Machine-learning estimates for possibly hypothetical materials

ML-r2SCAN+U and HSE06 run on tetragonal RuVPO6 in P42nm finished: static dielectric constant ε0 = 19.2
ML-r2SCAN+U and HSE06 run on monoclinic lithium copper palladium fluoride LiCuPdF6 in Pc finished: static dielectric constant ε0 = 7.4
ML-r²SCAN run on Na5ReO6 in C2/m finished: static dielectric constant ε0 = 13.1
ML-PBEsol+U run on hexagonal ordered Ga0.5Al0.5O in P63/m finished: static dielectric constant ε0 = 10.3
ML-r2SCAN+rVV10 and HSE06 run on monoclinic C10H10N4O2 in C2/c finished: static dielectric constant ε0 = 4.03
ML-r²SCAN run on tetragonal Sn5Ge4B6S20 in P4/nnc finished: static dielectric constant ε0 = 19.9
ML-r²SCAN run on orthorhombic barium copper oxide BaCu2O3 in Immm finished: static dielectric constant ε0 = 15.9
ML-r2SCAN and PBEsol+U run on orthorhombic neodymium iridium sulfide NdIrS3 in Pnma finished: static dielectric constant ε0 = 20.7